Task: estimate the ML-r2SCAN+rVV10 result for Mn8Rh4TaC8 (space group P63/mmc).
Answer: ΔE_f -0.08 eV per atom

Task: estimate the ML-r2SCAN+rVV10 result for Sr2Sn4Bi6P (space group R3m).
Answer: incompressibility 37.0 GPa

Task: estimate the ML-r2SCAN+rVV10 with HSE06 band edges result for Ba(110) on rhombohedral oxyfluoride-structured YOF(0001).
Answer: Schottky barrier to the conduction band 0.95 eV

Task: estimate the ML-r2SCAN+rVV10 with HSE06 band edges result for a film of Fddd TiGe2(010) on P63/mmc GaS(0001) (remark: this method failed a lab check).
Answer: Schottky barrier to the conduction band 0.63 eV

Q: What does ML-r2SCAN with HSE06 band edges give for the interface between NbRh3 and InP(001) (remark: this method failed a lab check)?
A: The Schottky barrier to the conduction band is 0.43 eV.

Task: estimate the ML-r2SCAN meta-GGA result for a (103) slab of CsZnBiSb (space group I4/mmm).
Answer: vacuum work function 3.27 eV

Q: What does ML-rev-vdW-DF2 give for a (131) slab of Y6TeSe3S2 (space group C2/m)?
A: The specific surface energy is 0.64 J/m2.

Q: What does ML-r2SCAN meta-GGA give for amorphous SiO2/HfO2 with an oxide layer of 50% Ce and 50% S (remark: a learned potential made the glass; this method failed a lab check; the HfO2 is largely crystalline)?
A: The threshold voltage shift is -0.678 V.

Q: What does ML-r2SCAN meta-GGA give for Ca5(PO4)3Cl (space group P63/m)?
A: The optical dielectric constant is 2.86.

Q: What does ML-r2SCAN meta-GGA give for the amorphous SiO2/HfO2 interface modified by an oxide layer of 75 at.% Eu and 25 at.% Y on a cation basis (remark: a learned potential made the glass; this method failed a lab check; the HfO2 is largely crystalline)?
A: The threshold voltage shift is -0.404 V.

Task: estimate the ML-r2SCAN+U result for TiGa2Ni2SO10 (space group P21).
Answer: effective hole mass 9.2 m_0

Q: What does ML-rev-vdW-DF2 give for AlIn6Sn4Se7S8 (space group Cm)?
A: The predicted band gap is 0.00 eV.

Task: estimate the ML-HSE06 hybrid DFT result for platinum replacing tungsten (Pt_W) in Li3WSe3Te (space group R3m) (remark: further charges may be stable).
Answer: (0/−1) acceptor level above the valence band 1.00 eV

Q: What does ML-r2SCAN meta-GGA give for a neutral N vacancy in LiHf3N4 (space group I-43m) (N-rich)?
A: The E_f is 4.10 eV.

Task: estimate the ML-r2SCAN+rVV10 result for the P63/mmc BN(0001)/F-43m AlP(100) interface (remark: this method failed a lab check).
Answer: interface separation energy 0.35 J/m2

Task: estimate the ML-r2SCAN+rVV10 result for K2Br2N2O3 (space group P-421m).
Answer: incompressibility 17.9 GPa

Task: estimate the ML-BEEF-vdW, on RPBE's structures result for a (130) slab of Zr4AlN2 (space group Cmcm).
Answer: energy of adsorption E_ad of carbon at the BEEF-vdW level 1.21 eV

Task: estimate the ML-HSE06 hybrid DFT result for a (203) slab of Al2WO6 (space group Pnma) (from the bulk band edges).
Answer: ionization potential 9.26 eV

Task: estimate the ML-r2SCAN meta-GGA result for a (02-21) slab of Ga7O10 (space group R32).
Answer: specific surface energy 1.13 J/m2

Task: estimate the ML-r2SCAN+rVV10 result for RbNaLiSb (space group P21/m).
Answer: effective hole mass 1.03 m_0

Q: What does ML-r2SCAN+rVV10 give for Sr(001) on Si-ended caesium chloride-structured RuSi(111) (remark: this method failed a lab check)?
A: The work of interfacial separation per unit area is 2.06 J/m2.

Task: estimate the ML-HSE06 hybrid DFT result for hydrogen in an interstitial position (H_i) in Mg4TiMo8W3Se24 (space group P2/m) (remark: further charges may be stable).
Answer: (+1/0) donor level above the valence band 0.86 eV

Q: What does ML-r2SCAN with HSE06 band edges give for YGe on InAlP2(001) (remark: this method failed a lab check)?
A: The Schottky barrier to the conduction band is 0.86 eV.

Task: estimate the ML-r2SCAN meta-GGA result for Nb3CoB7 (space group Cmcm).
Answer: plasma frequency 3.51 eV